Neural-network predictions for possibly hypothetical materials.

With ML-r²SCAN, we obtain for La3MgInS7 (P6_3, No. 173) a maximum longitudinal piezoelectric strain coefficient of 36.1 pC/N.
With ML-r²SCAN, we obtain for AcScV2O8 (I-4m2, No. 119) a maximum longitudinal piezoelectric strain coefficient of 2.9 pC/N.
Calculations on Zn7Hg5Se12 (Pm, No. 6) with ML-r²SCAN yield a maximum longitudinal piezoelectric strain coefficient of 4.3 pC/N.
Calculations on CoGaTeO6 (P42nm) with ML-r2SCAN+U yield a maximum longitudinal piezoelectric strain coefficient of 0.5 pC/N.